ML estimates for materials that may not exist (not simulated directly):

According to an ML model of a dielectric-dependent hybrid+SOC, the junction between Ba$_{0.5}$Pb$_{0.5}$SnO$_3$ and Na$_{0.5}$Ag$_{0.5}$TaO$_3$, coherently strained to (001)-oriented LaScO$_3$ (remark: this method failed a lab check) has a valence band discontinuity ΔE$_v$ (positive if higher in the first layer) of -0.29 eV.
At the ML-r2SCAN+rVV10 level, a-Al$_{0.49}$Nb$_{0.27}$Zr$_{0.14}$Si$_{0.1}$O$_{1.89}$ (remark: a learned potential made the glass) shows a mass per unit volume of 3.95 g/cm3.
At the ML-r2SCAN+rVV10 level, cubic LiI(111)/tetragonal HfSiS(001) (remark: this method failed a lab check) shows an interfacial work of separation of 0.35 J/m².
At the ML-r²SCAN level, the (11$\bar{1}$) surface plane of monoclinic Y$_5$Ge$_2$ (C2/c) shows a work function φ of 3.05 eV.